Ru(10-10)/Sc2Se3(001) junction by ML-r2SCAN+rVV10 (remark: this method failed a lab check) => work of separation 2.0 J/m²
CoSn2(110)/BeO(10-10) junction by ML-r2SCAN+rVV10 (remark: this method failed a lab check) => work of separation 0.5 J/m²
Pd(111)/AlGa3N4(010) [wurtzite (11-20)] junction by ML-r2SCAN+rVV10 (remark: this method failed a lab check) => work of separation 2.3 J/m²
Ba2SnO4(001)/B4C(010) junction by ML-r2SCAN+rVV10 (remark: this method failed a lab check) => work of separation 1.9 J/m²
Pa-3 PtP2(100) on P63/mmc PtSn(10-11) by ML-r2SCAN+rVV10 (remark: this method failed a lab check) => work of separation 2.4 J/m²
NaF(100)/LuNbO4(010) junction by ML-r2SCAN+rVV10 (remark: this method failed a lab check) => work of separation 0.6 J/m²
Ar(100)/NbSi2(0001) junction by ML-r2SCAN+rVV10 (remark: this method failed a lab check) => work of separation 0.2 J/m²
C2/m Ga2O3(100) on F-43m CuI(110) by ML-r2SCAN+rVV10 (remark: this method failed a lab check) => work of separation 0.2 J/m²
Ge(100)/CuAlTe2(110) junction by ML-r2SCAN+rVV10 (remark: this method failed a lab check) => work of separation 1.1 J/m²
Fm-3m KF(100) on Fm-3m NaCl(110) by ML-r2SCAN+rVV10 (remark: this method failed a lab check) => work of separation 0.3 J/m²
Ir3Si4(100)/AlAs(100) junction, fit 2 by ML-r2SCAN+rVV10 (remark: this method failed a lab check) => work of separation 2.2 J/m²
P213 CoSi(110) on Cmcm TaB(001) by ML-r2SCAN+rVV10 (remark: this method failed a lab check) => work of separation 4.1 J/m²
Cmcm TiSi2(010) on Pm-3m ScAl3(111) by ML-r2SCAN+rVV10 (remark: this method failed a lab check) => work of separation 2.9 J/m²
PtSi(101)/rhombohedral BaTiO3(11-20) junction by ML-r2SCAN+rVV10 (remark: this method failed a lab check) => work of separation 1.2 J/m²
TaGe2(0001)/HfSiS(001) junction by ML-r2SCAN+rVV10 (remark: this method failed a lab check) => work of separation 1.0 J/m²
Bi2O2Se(103)/RbN3(001) junction by ML-r2SCAN+rVV10 (remark: this method failed a lab check) => work of separation 0.4 J/m²
P4/nmm PaAs2(001) on C2/m Ga2O3(100) by ML-r2SCAN+rVV10 (remark: this method failed a lab check) => work of separation 0.5 J/m²
Mg(10-11)/ZnO(10-10) junction by ML-r2SCAN+rVV10 (remark: this method failed a lab check) => work of separation 2.1 J/m²
As2Te3(001)/rhombohedral Ga2O3(0001) junction by ML-r2SCAN+rVV10 (remark: this method failed a lab check) => work of separation 0.5 J/m²
Fd-3m Gd2Ti2O7(110) on P6/mmm SrAg5(0001) by ML-r2SCAN+rVV10 (remark: this method failed a lab check) => work of separation 0.9 J/m²
AlTi4N3(0001)/Al(110) junction, fit 4 by ML-r2SCAN+rVV10 (remark: this method failed a lab check) => work of separation 3.8 J/m²
RuSb2(101)/TiAlN2(001) [rock salt (100)] junction by ML-r2SCAN+rVV10 (remark: this method failed a lab check) => work of separation 2.2 J/m²
YSb(100)/MoSe2(0001) junction by ML-r2SCAN+rVV10 (remark: this method failed a lab check) => work of separation 0.4 J/m²
Y3Ge5(011)/In2S3(001) junction by ML-r2SCAN+rVV10 (remark: this method failed a lab check) => work of separation 1.1 J/m²